{"formula": "KGaSb", "sg": "C2/m", "xc": "ML-r2SCAN", "electron effective mass m* [m₀]": 0.25}
{"formula": "Na4InGe2Se6", "sg": "C2", "xc": "ML-r2SCAN+rVV10", "static relative permittivity": 12}
{"formula": "rhombohedral Ba3W2O9(11-20)/cubic Si(110) interface, coincidence cell 2", "xc": "ML-r2SCAN+rVV10", "remark": "this method failed a lab check", "ideal work of separation (W_sep) [J/m2]": 0.7}
{"formula": "glassy Si0.57Al0.25Ta0.18OxNy (N/(N+O) = 0.35)", "xc": "an ML model of a learned potential", "mass density [g/cm3]": 3.9}
{"formula": "crystalline Fe in contact with a-ZrO2", "xc": "ML-r2SCAN", "remark": "a learned potential made the glass", "unrelaxed work of separation [J/m2]": 2.1}
{"formula": "glassy Si0.52Sr0.31La0.17O1.605", "xc": "ML-HSE06", "remark": "a learned potential made the glass", "estimated energy gap including band tails [eV]": 5.5}
{"formula": "rhombohedral Th3N4(0001)/delafossite PtCoO2(0001) interface", "xc": "ML-r2SCAN+rVV10", "remark": "this method failed a lab check", "ideal work of separation (W_sep) [J/m2]": 3.9}
{"formula": "Ga0.5625In0.4375As/Ge0.15625Si0.84375 heterojunction on a (110) Ge substrate", "xc": "ML-HSE06+SOC", "remark": "this method failed a lab check", "VBM of In0.4375Ga0.5625As relative to Si0.84375Ge0.15625 [eV]": 0.2}
{"formula": "glassy N2Si65Zr33 (density 2.428 g/cm³)", "xc": "ML-r2SCAN+rVV10", "remark": "a learned potential made the glass", "E_form [eV/atom]": -0.3}
{"formula": "Hf4Nb5In6Rh2Se5", "sg": "C2/m", "xc": "ML-r2SCAN", "estimated energy band gap [eV]": 0.0}
{"formula": "Pt3In contact on GaN(10-10)", "xc": "ML-r2SCAN with HSE06 band edges", "remark": "this method failed a lab check", "Schottky barrier height for electrons [eV]": 1.5}
{"formula": "Au(001) coating on K-terminated KMgF3(001)", "xc": "ML-r2SCAN+rVV10 with HSE06 band edges", "Schottky barrier height for electrons [eV]": 6.0}
{"formula": "body-centered cubic gallium", "sg": "Im-3m", "case": "nickel dissolved at low concentration", "xc": "ML-r2SCAN", "solution energy relative to the elemental solute [eV]": -0.4}
{"formula": "glassy Si0.66La0.28Al0.06OxNy (N/(N+O) = 0.19)", "xc": "ML-r2SCAN with HSE06's shift", "remark": "a learned potential made the glass; this method failed a lab check", "estimated Tauc optical gap [eV]": 5.3}
{"formula": "RaRhAsO6", "sg": "P312", "xc": "ML-r2SCAN", "electron effective mass m* [m₀]": 11}
{"formula": "MnCrB2", "sg": "Amm2", "xc": "ML-PBEsol", "room-temperature resistivity [μΩ cm]": 41}
{"formula": "crystalline Nb3Mo in contact with a-HfSiO4, interfacial oxygen 2 nm⁻²", "xc": "ML-r2SCAN", "remark": "a learned potential made the glass", "unrelaxed work of separation [J/m2]": 1.9}
{"formula": "Cu5Pt2", "sg": "C2/m", "case": "(111) surface plane", "xc": "ML-r2SCAN", "WF [eV]": 4.8}
{"formula": "Sr3Mo2O9", "sg": "Cm", "xc": "ML-HSE06", "estimated energy band gap [eV]": 3.8}
{"formula": "Sr2YAlS5", "sg": "Cmc21", "case": "(100) surface", "xc": "ML-r2SCAN", "ionization potential [eV]": 5.2}
{"formula": "Mg4ScNb2Si4", "sg": "Fmm2", "xc": "ML-r2SCAN", "bare plasma frequency ωpl [eV]": 2.6}
{"formula": "Mg0.8125Cd0.1875S/ZnSe heterojunction on a (110) GaAs substrate", "xc": "ML-HSE06+SOC", "remark": "this method failed a lab check", "CBM of ZnSe relative to Cd0.1875Mg0.8125S [eV]": -0.3}
{"formula": "Al", "sg": "Fm-3m", "case": "dilute Ni solute", "xc": "ML-r2SCAN", "solution energy relative to the elemental solute [eV]": -0.9}
{"formula": "Y6PtGa2", "sg": "P-62m", "xc": "ML-r2SCAN", "ΔHf [eV/atom]": -0.7}
{"formula": "ZrMoN", "sg": "P4/nmm", "xc": "ML-r2SCAN", "room-temperature resistivity [μΩ cm]": 18}
{"formula": "VPt2 on GaN(000-1)", "xc": "ML-r2SCAN with HSE06 band edges", "remark": "this method failed a lab check", "Schottky barrier height for electrons [eV]": 1.0}
{"formula": "glassy Ga0.66Zn0.34O1.33", "xc": "ML-r2SCAN+rVV10", "remark": "a learned potential made the glass", "E_form [eV/atom]": -1.9}
{"formula": "RbScTe2O8", "sg": "P2/c", "case": "300 K", "xc": "ML-r2SCAN", "κ_lat without phonon-isotope scattering [W/(m K)]": 3}
{"formula": "Ti4Au4C3", "sg": "P-3m1", "case": "(11-22) surface plane", "xc": "an ML model of the study of adsorption in HSE06 (starting from r2SCAN's structures)", "energy of sulfur adsorption with the Heyd–Scuseria–Ernzerhof (HSE06) functional [eV]": -2.0}
{"formula": "NaCaPbSbO6", "sg": "R-3", "xc": "ML-r2SCAN", "shear modulus G [GPa]": 38}
{"formula": "Pt5Zn4Ga", "sg": "P4/mmm", "xc": "ML-r2SCAN", "bulk modulus [GPa]": 199}
{"formula": "Y2Cu2La15", "sg": "R-3m", "xc": "ML-r2SCAN", "bare plasma frequency ωpl [eV]": 2.1}